Estimated by a model fitted to DFT

We ran ML-r²SCAN+rVV10 on Fm-3m Pt(100) on Im-3m Na(110) and found that its work of separation per unit area is 2.29 J/m2.
When Pm-3m Ni3Ge(100) with an I4/mmm NbGa3(101) overlayer is calculated with ML-r²SCAN+rVV10, the work of separation per unit area is 4.21 J/m2.
We ran ML-r²SCAN+rVV10 on Pnma PtSi(100) with a Pm-3m SrMg(100) overlayer and found that its work of separation per unit area is 2.79 J/m2.
When Pd(111) on VB(101) (CrB structure) is calculated with ML-r²SCAN+rVV10 (remark: this method has passed no lab check, and failed one on pairs that react), the interface separation energy is 4.12 J/m2.
When Cmce CoGe2(110) with a P-6m2 TaN(10-11) overlayer is calculated with ML-r²SCAN+rVV10, the work of separation per unit area is 3.8 J/m2.
We ran ML-r²SCAN+rVV10 on P21/c Co2Al9(101) with a P63/mmc Ta2GaC(0001) overlayer and found that its work of separation per unit area is 4.46 J/m2.
We ran ML-r²SCAN+rVV10 on F-43m InSb(110) with an I41md NbP(001) overlayer (remark: this method failed a lab check: work of separation) and found that its work of separation per unit area is 2.4 J/m2.
We ran ML-r²SCAN+rVV10 on Fm-3m RbCl(110) with a R-3c Al2O3(01-12) overlayer and found that its work of separation per unit area is 0.54 J/m2.